Ho2Th2AlIn (C2/m) was studied in ML-r²SCAN, where its shear modulus equals 33.9 GPa.
LiBaAsF6 (P21/c) was studied in ML-r²SCAN, where its shear modulus equals 17.7 GPa.
Within ML-r²SCAN, tetragonal Sn2ZrO4 (I4/mmm) is found to have a shear modulus of 31.5 GPa.
tetragonal CoCr5Al3Sc2C4 (I-4) was studied in ML-r²SCAN, where its shear modulus equals 108 GPa.